Sr12Ta5Pd3W4Au3 (No. 186) was studied in ML-r2SCAN+rVV10, where its ε2 at 3 eV excluding the intraband (Drude) term equals 9. Within ML-DFT (r2SCAN), YGa5 (No. 191) is found to have an ε2 at 3 eV excluding the intraband (Drude) term of 15. PtGaCa (No. 216) was studied in ML-DFT (r2SCAN), where its ε2 at 3 eV excluding the intraband (Drude) term equals 7.0. Ca3HfRh4 (P4/mmm) was studied in ML-DFT (r2SCAN), where its ε2 at 3 eV excluding the intraband (Drude) term equals 7.5. Within ML-DFT (r2SCAN), Ba5Mg2Ga9PdPt2 (No. 156) is found to have an ε2 at 3 eV excluding the intraband (Drude) term of 12. MnCu2Sn4 (No. 12) was studied in ML-DFT (r2SCAN), where its ε2 at 3 eV excluding the intraband (Drude) term equals 13. O5AgSb2 (No. 140) was studied in ML-DFT (r2SCAN), where its ε2 at 3 eV excluding the intraband (Drude) term equals 0.9. Ti3Ag2Al (P4/mmm) was studied in ML-DFT (r2SCAN), where its ε2 at 3 eV excluding the intraband (Drude) term equals 11. Zr3Cr2Ge3 (No. 193) was studied in ML-DFT (r2SCAN), where its ε2 at 3 eV excluding the intraband (Drude) term equals 15. Within ML-DFT (r2SCAN), CaInCu4 (No. 44) is found to have an ε2 at 3 eV excluding the intraband (Drude) term of 8. Within ML-DFT (r2SCAN), Hf2Ti2Fe2Sb5 (No. 129) is found to have an ε2 at 3 eV excluding the intraband (Drude) term of 16. Within ML-DFT (r2SCAN), Zr2Ni2Ca3 (No. 63) is found to have an ε2 at 3 eV excluding the intraband (Drude) term of 9.